Rough figures, taken from calculations and perturbed at random.

The value we adopt for the approximate PBE0 transition level ε(1-/2-) measured from the VBM of the (O(N)–C(B)) defect complex in hexagonal boron nitride is 5.2 eV.
Going by approximate PBE0, the acceptor ionization energy (0/1-) for the (Si(N)–O(N)) defect complex in β-silicon nitride should be 4.6 eV.
Method: approximate DFT-r2SCAN; property: acceptor ionization energy (0/1-); structure: the (H(i)–Pt(Si)) defect complex in diamond cubic silicon (Fd-3m, cubic); value: 0.19 eV.
Going by approximate DFT-r2SCAN, the transition level ε(2+/1+) measured from the VBM for the (Te(Si)–Se(Si)) defect complex in diamond cubic silicon should be 0.19 eV.
Evaluating the transition level ε(3+/2+) measured from the VBM for the (Si(Y)–Si(Y)) defect complex in bixbyite yttria with approximate DFT-HSE06 gives about 0.85 eV.
Density functional theory with approximate DFT-HSE06 puts the acceptor ionization energy (0/1-) for N on Si's site next to interstitial Ni in diamond cubic Si (Fd-3m) (remark: the host may rearrange around N_Si–Ni_i(0); the host may rearrange around N_Si–Ni_i(-1)) at 0.53 eV.
If approximate DFT-HSE06 is used for the (Zn(Al)–Zn(Al)) defect complex in wurtzite aluminum nitride (P63mc, hexagonal), the resulting transition level ε(1+/0) measured from the VBM is 0.56 eV.
Going by approximate PBE0, the transition level ε(1+/1-) measured from the VBM for the (Li(i)–Si(Hf)) defect complex in monoclinic hafnia (P21/c, monoclinic) should be about 4.61 eV.
The predicted transition level ε(1+/0) measured from the VBM for the (Ti(Hf)–La(Zr)) defect complex in HZO (Pc, monoclinic, ordered alloy) (remark: the host may rearrange around La_Zr–Ti_Hf(+1)), using approximate PBE0, is about 1.19 eV.
Applied to the (Zn(Sn)–Sb(Sn)) defect complex in rutile stannic oxide (P42/mnm, tetragonal), approximate PBE0 gives the transition level ε(1+/0) measured from the VBM as about 0.60 eV.
For C on O's site next to C on O's site in beta-Ga2O3 (C2/m) (remark: C_O–C_O(+4) may not be converged; the host may rearrange around C_O–C_O(+4)), the transition level ε(4+/2+) measured from the VBM expected from approximate PBE0 is 1.51 eV.
